Estimates from a network trained on simulations for materials that may not exist

C2/m Ni3Sn4(20-1) on Cmcm Ta3N5(001) | ML-r²SCAN+rVV10 with HSE06 band edges (remark: this method failed a lab check) | electron barrier 0.41 eV
MgCu2-type ScNi$_2$ (100) contact to cubic GaAs (100) | ML-r²SCAN+rVV10 with HSE06 band edges (remark: this method failed a lab check) | electron barrier 0.83 eV
rhombohedral PdCoO$_2$ (01-12) contact to cubic GaAs (110), coincidence cell 3 | ML-r²SCAN+rVV10 with HSE06 band edges (remark: this method failed a lab check) | electron barrier 0.69 eV
hexagonal NbSe$_2$ (0001) contact to ferroelectric orthorhombic HfO$_2$ (100) | ML-r²SCAN+rVV10 with HSE06 band edges (remark: this method failed a lab check) | electron barrier 3.38 eV